# Surrogate-model predictions for possibly hypothetical materials (not simulated directly)

Within ML-r2SCAN+rVV10 with HSE06 band edges, a film of hexagonal yttrium disilicide (10-10) on orthorhombic strontium zirconate (001) (remark: this method failed a lab check) is found to have an electron barrier of 1.2 eV.
Within ML-r2SCAN+rVV10 with HSE06 band edges, a film of TiRu(111) on tin dioxide (101) (remark: this method failed a lab check) is found to have an electron barrier of -0.3 eV.
Within ML-r2SCAN+rVV10 with HSE06 band edges, a film of scandium trialuminide (110) on boron carbide (010) (remark: this method failed a lab check) is found to have an electron barrier of 2.0 eV.
Within ML-r2SCAN+rVV10 with HSE06 band edges, P4/mmm PdHg(110) on Fm-3m CaF2(111) (remark: this method failed a lab check) is found to have an electron barrier of 3.8 eV.
a film of AuSn4(010) on calcium fluoride (111) was studied in ML-r2SCAN+rVV10 with HSE06 band edges (remark: this method failed a lab check), where its electron barrier equals 3.7 eV.
Within ML-r2SCAN+rVV10 with HSE06 band edges, a film of titanium disilicide (010) [Cmcm] on silica(001) [I-42d] (remark: this method failed a lab check) is found to have an electron barrier of 3.0 eV.
a film of FeCo(110) on Bi2In4S9(100) was studied in ML-r2SCAN+rVV10 with HSE06 band edges (remark: this method failed a lab check), where its electron barrier equals 0.2 eV.
Within ML-r2SCAN+rVV10 with HSE06 band edges, a film of SrPd2(110) on Bi4Te3(10-11) (remark: this method failed a lab check) is found to have an electron barrier of 0.1 eV.